# Predictions of a model fitted to DFT for real and hypothetical materials

Calculations on the AgBr(100) [Fm3̄m]/LaGaO₃(100) [Pnma] heterojunction with ML-r2SCAN+rVV10 with HSE06 band edges yield a hole barrier from AgBr into LaGaO₃ of 1.46 eV. Calculations on HgGe2F6 [C2/c] with ML-DFT (r2SCAN) yield a static k value of 9.6. Calculations on Y6GeSb2 [P-62m] with ML-r2SCAN+rVV10 yield a ΔE_f of -0.92 eV per atom. With ML-hybrid DFT (HSE06), we obtain for GeTi₂O₆ [Cm] an optical permittivity ε_opt of 4.34.